Rough figures, taken from calculations and perturbed at random

[approximate HSE06] α-Al2O3, La at an Al site beside Ge replacing an Al atom: defect-pair binding energy for Ge_Al(+1) + La_Al(0) → Ge_Al–La_Al(+1) = 0.47 eV
[approximate HSE06] tetragonal SrTiO3, F_O-F_O pair (remark: sensitive to the host's soft mode; the perfect host can distort, which the reference lacks): defect-pair binding energy for F_O(+1) + F_O(+1) → F_O–F_O(+2) = -0.04 eV
[approximate HSE06] HfZrO4 (space group Pc), C on O's site next to La on Hf's site, an ordered alloy: binding energy (positive if they attract) (C_O(-2) + La_Hf(-1) → C_O–La_Hf(-3)) = -0.68 eV
[approximate HSE06] wurtzite GaN, Li_Ga-O_N pair: binding energy of the 0 complex = 1.44 eV